Output of a DFT surrogate for known or invented materials:

In₂Ag₂TeS₃ (C2, No. 5), Ag–In exchange defect, charge: 0
functional: ML-r2SCAN meta-GGA
defect formation energy E_form of a closely spaced antisite pair: 1.02 eV

Ba-Cr-Sn compound BaCr₂Sn₂₀ (Fd3̄m, No. 227), Sn–Cr exchange defect, charge: 0
functional: ML-r2SCAN meta-GGA
defect formation energy E_form of a closely spaced antisite pair: 1.54 eV

Sc₂Ge₂O₇ (C2/m, No. 12), Sc–Ge exchange defect, charge: 0
functional: ML-r2SCAN meta-GGA
defect formation energy E_form of a closely spaced antisite pair: 2.22 eV

Sc-Mg-Pd-Ga compound Sc₂MgPd₄Ga (P4/mmm, No. 123), Pd–Ga exchange defect, charge: 0
functional: ML-r2SCAN meta-GGA
defect formation energy E_form of a closely spaced antisite pair: 0.84 eV

SrC₂N₄H₂ (P6₃/m, No. 176), Sr–C exchange defect, charge: 0
functional: ML-r2SCAN meta-GGA
defect formation energy E_form of a closely spaced antisite pair: 5.95 eV

barium aluminum germanide BaAl₂Ge (Cmcm, No. 63), Ge–Ba exchange defect, charge: 0
functional: ML-r2SCAN meta-GGA
defect formation energy E_form of a closely spaced antisite pair: 4.01 eV

LaPS (Pnma, No. 62), P–S exchange defect, charge: 0
functional: ML-r2SCAN meta-GGA
defect formation energy E_form of a closely spaced antisite pair: 2.42 eV

AgSbTe₃ (P2/m, No. 10), Ag–Sb exchange defect, charge: 0
functional: ML-r²SCAN+rVV10
defect formation energy E_form of a closely spaced antisite pair: 0.22 eV

YAlGe (Cmcm), Y and Ge on each other's sites, charge: 0
functional: ML-r2SCAN meta-GGA
defect formation energy E_form of a closely spaced antisite pair: 4.20 eV

Sc-Co-Sn compound ScCoSn (P4/nmm, No. 129), Sn–Co exchange defect, charge: 0
functional: ML-r2SCAN meta-GGA
defect formation energy E_form of a closely spaced antisite pair: 2.24 eV

rubidium cadmium vanadium oxide Rb₂CdV₂O₇ (P2₁/c, No. 14), Cd–Rb exchange defect, charge: 0
functional: ML-r2SCAN meta-GGA
defect formation energy E_form of a closely spaced antisite pair: 1.72 eV

Zr₂GeSi (P2₁/m, No. 11), Ge–Si exchange defect, charge: 0
functional: ML-r2SCAN meta-GGA
defect formation energy E_form of a closely spaced antisite pair: 0.17 eV

B₁₀O₉N₄ (P6̄2m, No. 189), O–N exchange defect, charge: 0
functional: ML-r2SCAN meta-GGA
defect formation energy E_form of a closely spaced antisite pair: 1.14 eV

titanium molybdenum arsenide TiMoAs₂ (Pmc2₁, No. 26), Ti–Mo exchange defect, charge: 0
functional: ML-r2SCAN meta-GGA
defect formation energy E_form of a closely spaced antisite pair: 0.25 eV

silver cadmium tin telluride Ag₂CdSnTe₄ (I4̄, No. 82), Cd–Sn exchange defect, charge: 0
functional: ML-r²SCAN+rVV10
defect formation energy E_form of a closely spaced antisite pair: 0.70 eV

strontium hafnium oxide SrHf₂O₅ (Fddd, No. 70), Sr–Hf exchange defect, charge: 0
functional: ML-r2SCAN meta-GGA
defect formation energy E_form of a closely spaced antisite pair: 2.57 eV

molybdenum gold silicide Mo₃Au₂Si₄ (I4/mmm, No. 139), Si–Au exchange defect, charge: 0
functional: ML-r2SCAN meta-GGA
defect formation energy E_form of a closely spaced antisite pair: 1.48 eV

yttrium nickel silicide YNiSi (Pnma, No. 62), Ni–Si exchange defect, charge: 0
functional: ML-r2SCAN meta-GGA
defect formation energy E_form of a closely spaced antisite pair: 1.69 eV

YTi2AgIr (I4/mmm), Ag and Ir on each other's sites, charge: 0
functional: ML-r2SCAN meta-GGA
defect formation energy E_form of a closely spaced antisite pair: 0.70 eV

Os-Ga compound OsGa₂ (Cmcm, No. 63), Ga–Os exchange defect, charge: 0
functional: ML-r2SCAN meta-GGA
defect formation energy E_form of a closely spaced antisite pair: 2.89 eV

strontium palladium phosphide SrPd₂P₂ (I4/mmm, No. 139), Pd–Sr exchange defect, charge: 0
functional: ML-r2SCAN meta-GGA
defect formation energy E_form of a closely spaced antisite pair: 4.17 eV

PtAu2F8 (P21/c), Au and Pt on each other's sites, charge: 0
functional: ML-r2SCAN meta-GGA
defect formation energy E_form of a closely spaced antisite pair: 1.34 eV

Ni5Cr2O8 (P-1), Cr and Ni on each other's sites, charge: 0
functional: ML-r2SCAN meta-GGA
defect formation energy E_form of a closely spaced antisite pair: 0.94 eV

Zr3Zn3N (Fd-3m), Zr and Zn on each other's sites, charge: 0
functional: ML-r2SCAN meta-GGA
defect formation energy E_form of a closely spaced antisite pair: 3.23 eV